Compound & Method & Remark & Threshold shift [V] \\
\hline
a-SiO2/a-HfO2 interface with Be–Mo oxide interlayer (cation ratio 75:25) & ML-DFT (r2SCAN) & a learned potential made the glass; this method failed a lab check; the HfO2 is largely crystalline & 0.077 \\
a-SiO2/a-HfO2 interface with Ac–Ge oxide interlayer (cation ratio 50:50) & ML-DFT (r2SCAN) & a learned potential made the glass; this method failed a lab check; the HfO2 is largely crystalline & -0.412 \\
amorphous SiO2/HfO2 with an oxide layer of 75% Cs and 25% B & ML-DFT (r2SCAN) & a learned potential made the glass; this method failed a lab check; the HfO2 is largely crystalline & -1.953 \\
a-SiO2/a-HfO2 interface with Li–La oxide interlayer (cation ratio 50:50) & ML-DFT (r2SCAN) & a learned potential made the glass; this method failed a lab check; the HfO2 is largely crystalline & -0.775 \\